# Learned estimates of DFT results for real and hypothetical materials (not calculations)

| crystal | space group | case | functional | remark | result |
|---|---|---|---|---|---|
| CeO5RbV | C2/c, monoclinic | interstitial vanadium, at the defect's most favorable μ limit | ML-r2SCAN with HSE06 band edges | further charges may be stable | formation energy for E_F in the middle of the band gap 0.2 eV |
| monoclinic monocalcium gallate | - | dysprosium on the calcium site, at the defect's most favorable μ limit | ML-r2SCAN with HSE06 band edges | further charges may be stable | formation energy for E_F in the middle of the band gap -0.8 eV |
| Ba2SrAs4 | Fdd2 | P on As's site, in the growth that favours it most | ML-r2SCAN+rVV10 with HSE06 band edges | further charges may be stable | formation energy for E_F in the middle of the band gap 0.1 eV |
| Mg4O9Ta2 | P-3c1, trigonal | lithium in an interstitial position | an ML model of the study of a defect (r2SCAN, against HSE06's band edges, with one trapped carrier's self-interaction removed) | further charges may be stable | mid-gap defect formation energy in the most favourable chemical-potential limit -0.4 eV |
| AsCdGaS | R3m, rhombohedral | sodium on the gallium site | an ML model of the study of a defect (r2SCAN, against HSE06's band edges) | further charges may be stable | mid-gap defect formation energy in the most favourable chemical-potential limit 2.4 eV |
| BiNaPbS3 | P21/m, monoclinic | hydrogen in an interstitial position | an ML model of the study of a defect (r2SCAN, against HSE06's band edges) | further charges may be stable | mid-gap defect formation energy in the most favourable chemical-potential limit 1.0 eV |
| full-Heusler Fe2SiTi | - | gallium on the silicon site, at the defect's most favorable μ limit | ML-r2SCAN with HSE06 band edges | further charges may be stable | formation energy for E_F in the middle of the band gap -0.1 eV |
| B7Ge | P-43m, cubic | hydrogen in an interstitial position | an ML model of the study of a defect (r2SCAN, against HSE06's band edges) | further charges may be stable | mid-gap defect formation energy in the most favourable chemical-potential limit 1.7 eV |
| InAs | F-43m | Ni on In's site | an ML model of the study of a defect (r2SCAN, against HSE06's band edges) | further charges may be stable | mid-gap defect formation energy in the most favourable chemical-potential limit 1.6 eV |
| TlGeS2 | Pnma | O on S's site, in the growth that favours it most | ML-r2SCAN+rVV10 with HSE06 band edges | further charges may be stable | formation energy for E_F in the middle of the band gap 0.4 eV |
| AlGa3N4 | Cm, monoclinic | copper on the gallium site, at the defect's most favorable μ limit | ML-r2SCAN with HSE06 band edges | further charges may be stable | formation energy for E_F in the middle of the band gap 3.8 eV |
| AsO7PtSbZn2 | P21/c, monoclinic | interstitial arsenic, at the defect's most favorable μ limit | ML-r2SCAN with HSE06 band edges | further charges may be stable | formation energy for E_F in the middle of the band gap 4.6 eV |
| SrBiO2Br | Cmcm | S on O's site, in the growth that favours it most | ML-r2SCAN with HSE06 band edges | further charges may be stable | formation energy for E_F in the middle of the band gap 2.1 eV |
| Ba3O12SrW2Zn2 | R3m, rhombohedral | potassium on the barium site, at the defect's most favorable μ limit | ML-r2SCAN with HSE06 band edges | further charges may be stable | formation energy for E_F in the middle of the band gap 0.2 eV |
| NO3PRa2 | Pnma, orthorhombic | oxygen antisite on the nitrogen site, at the defect's most favorable μ limit | ML-r2SCAN with HSE06 band edges | further charges may be stable | formation energy for E_F in the middle of the band gap 0.1 eV |
| HgMg3S4 | P-43m, cubic | nitrogen on the sulfur site, at the defect's most favorable μ limit | ML-r2SCAN with HSE06 band edges | further charges may be stable | formation energy for E_F in the middle of the band gap 3.7 eV |
| α-calcium silicon nitride | - | aluminum on the silicon site, at the defect's most favorable μ limit | ML-r2SCAN with HSE06 band edges | further charges may be stable | formation energy for E_F in the middle of the band gap 0.2 eV |
| HfS5Y2 | Cmcm, orthorhombic | hafnium vacancy, at the defect's most favorable μ limit | ML-r2SCAN+rVV10 with HSE06 band edges | further charges may be stable | formation energy for E_F in the middle of the band gap 3.1 eV |
| O5SiTe | C2/c, monoclinic | tellurium vacancy, at the defect's most favorable μ limit | ML-r2SCAN with HSE06 band edges | further charges may be stable | formation energy for E_F in the middle of the band gap 8.5 eV |
| IrPSb | P21/c, monoclinic | silicon on the phosphorus site, at the defect's most favorable μ limit | ML-r2SCAN with HSE06 band edges | further charges may be stable | formation energy for E_F in the middle of the band gap 0.3 eV |
| RhSbSe | P213 | F on Se's site, in the growth that favours it most | ML-r2SCAN with HSE06 band edges | further charges may be stable | formation energy for E_F in the middle of the band gap 1.4 eV |
| palmierite (lead potassium sulfate) | - | barium on the potassium site, at the defect's most favorable μ limit | ML-r2SCAN with HSE06 band edges | further charges may be stable | formation energy for E_F in the middle of the band gap 0.3 eV |
| polonium(IV) oxide | Pbca, orthorhombic | fluorine on the oxygen site | an ML model of the study of a defect (r2SCAN, against HSE06's band edges) | further charges may be stable | mid-gap defect formation energy in the most favourable chemical-potential limit -0.4 eV |
| Hf2RuPdBi2 | I-42d | Sb on Bi's site, in the growth that favours it most | ML-r2SCAN with HSE06 band edges | further charges may be stable | formation energy for E_F in the middle of the band gap 0.1 eV |